Surrogate-model predictions

film of Ge (110) on BeF₂ (011̄1) | estimated r2SCAN+rVV10 | separation work: 0.6 J/m²
film of SrSn (111) on Ni₃P (110) | estimated r2SCAN+rVV10 | separation work: 1.7 J/m²
film of ZrTe (101̄0) on La₂Si₂O₇ (011) | estimated r2SCAN+rVV10 (remark: this method failed a lab check: work of separation) | separation work: 0.3 J/m²
film of rhombohedral CuAlO₂ (011̄2) on CsPbCl₃ (100) | estimated r2SCAN+rVV10 | separation work: 0.6 J/m²
film of TiAl₃ (001) on TaBO₄ (110) | estimated r2SCAN+rVV10 (remark: this method failed a lab check: work of separation) | separation work: 2 J/m²
Pm-3m FeCo(110) on I4/mcm CoSn2(100) | estimated r2SCAN+rVV10 | separation work: 2.4 J/m²
film of ThSe (100) on Cu₃Al (001) | estimated r2SCAN+rVV10 | separation work: 2.1 J/m²
Cd(0001) on RuSi(110) (caesium chloride structure) | estimated r2SCAN+rVV10 (remark: this method has passed no lab check, and failed one on pairs that react) | ideal work of separation (W_sep): 1.6 J/m²